Estimated by a model fitted to DFT

| crystal | method | remark | ideal work of separation [J/m^2] |
|---|---|---|---|
| MgPd(111)/Ir2Si(100) interface | ML-estimated r²SCAN+rVV10 | - | 3.3 |
| Fd-3m HfW2(100) on Pm-3m SrTiO3(110) | ML-estimated r²SCAN+rVV10 | this method failed a lab check: work of separation | 2.3 |
| K2S(110)/NbRuSb(110) interface | ML-estimated r²SCAN+rVV10 | - | 1 |
| ScS(100)/B(10-11) interface | ML-estimated r²SCAN+rVV10 | this method failed a lab check: work of separation | 2.4 |